Estimates from a network trained on simulations for known or invented materials (not first-principles results):

ML-r2SCAN meta-GGA run on Mn3Ge5 in P-4n2 finished: ε_2 at 1.25 eV excluding the intraband (Drude) term = 34.0